Machine-learning estimates for possibly hypothetical materials

Task: estimate the ML-DFT (r2SCAN) result for Li6Cd3Si3Se8S4 (space group C222).
Answer: largest shear thickness coupling k2 1.5 %

Task: estimate the ML-DFT (r2SCAN) result for Sc4GeTe4S4 (space group Cc).
Answer: largest shear thickness coupling k2 2.3 %

Q: What does ML-DFT (r2SCAN) give for SrCaZnAsP (space group Cmc2_1)?
A: The largest shear thickness coupling k2 is 16.7 %.

Task: estimate the ML-r2SCAN+rVV10 and r2SCAN result for Ti2O3(SeO4) (space group Pmn2_1).
Answer: largest shear thickness coupling k2 5.3 %

Q: What does ML-DFT (r2SCAN) give for NaLiSO4 (space group P6_3)?
A: The largest shear thickness coupling k2 is 1.3 %.

Task: estimate the ML-r2SCAN and HSE06 result for La3BeAlS7 (space group P6_3).
Answer: largest shear thickness coupling k2 10.9 %

Task: estimate the ML-r2SCAN+rVV10 and r2SCAN result for Ag2CdSiTeSe3 (space group Cm).
Answer: largest shear thickness coupling k2 3.3 %

Task: estimate the ML-r2SCAN+U and PBEsol+U result for Ba3HfRe2O9 (space group C2).
Answer: largest shear thickness coupling k2 0.6 %

Task: estimate the ML-DFT (r2SCAN) result for SrZnOSe (space group P-4m2).
Answer: largest shear thickness coupling k2 3.9 %

Task: estimate the ML-DFT (r2SCAN) result for Ag2GeTe3S (space group P1).
Answer: largest shear thickness coupling k2 8.2 %

Q: What does ML-DFT (r2SCAN) give for RbZn(IrO2)3 (space group R3)?
A: The largest shear thickness coupling k2 is 1.3 %.

Task: estimate the ML-DFT (r2SCAN) result for BeHg3Bi16O28 (space group P-43n).
Answer: largest shear thickness coupling k2 6.5 %

Task: estimate the ML-DFT (r2SCAN) result for Hf3SnO8 (space group P-43m).
Answer: largest shear thickness coupling k2 30.0 %

Q: What does ML-r2SCAN+rVV10 and r2SCAN give for Cd2Al2S5 (space group R3m)?
A: The largest shear thickness coupling k2 is 3.9 %.

Q: What does ML-r2SCAN+rVV10 and r2SCAN give for Al3TaTe4 (space group P-43m)?
A: The largest shear thickness coupling k2 is 0.4 %.

Q: What does ML-r2SCAN+U and HSE06 give for RhGe2O6 (space group P1)?
A: The largest shear thickness coupling k2 is 3.4 %.

Q: What does ML-r2SCAN+rVV10 and r2SCAN give for AgAlSiSe4 (space group I-4)?
A: The largest shear thickness coupling k2 is 1.4 %.

Task: estimate the ML-DFT (r2SCAN) result for Ba3Ca9Sc4Ga6O27 (space group P6_3mc).
Answer: largest shear thickness coupling k2 0.5 %

Q: What does ML-DFT (r2SCAN) give for CaSn3O4 (space group P-62c)?
A: The largest shear thickness coupling k2 is 3.9 %.

Task: estimate the ML-DFT (r2SCAN) result for Ga4Co2O9 (space group P2_1).
Answer: largest shear thickness coupling k2 1.0 %

Q: What does ML-DFT (r2SCAN) give for Ag2SiS3 (space group Cc)?
A: The largest shear thickness coupling k2 is 8.1 %.

Q: What does ML-DFT (r2SCAN) give for SrLiTeSe3 (space group C2)?
A: The largest shear thickness coupling k2 is 8.8 %.

Task: estimate the ML-r2SCAN+rVV10 and r2SCAN result for K2LiPr3Sn3Se12 (space group P2_1).
Answer: largest shear thickness coupling k2 1.9 %

Task: estimate the ML-r2SCAN+U+rVV10 and HSE06 result for GaS(SH) (space group R3m).
Answer: largest shear thickness coupling k2 6.7 %